Estimates, from a fitted model

Table. ML-estimated thermal conductivity [W/(m K)].
Ge0.6Sn0.4 | 9
BH₄IO₆ | 1.2
CrRbS₂ | 2.3
BiRb₉Te₆ [I4/mcm, no. 140] | 0.54
AsGaSe₃ | 1.3
CrNiSb | 15
BAsBi | 13
Ge₄Ni₃Zr₃ | 9
Mg3Al2Ge3O12 | 4.3
Cu₀.₈₈Ag₀.₁InSe₀.₁Te₁.₉ | 2.2
Cu₃NbS₁.₉₉Se₂.₀₁ | 2.9
AgInMo₂O₈ | 1.7
SrFPb0.92Ca0.08HoS3 | 1.0
HfMoAs | 8.0
In0.44AsGa0.56 | 9
Cl₄I₃Rb₃ | 0.51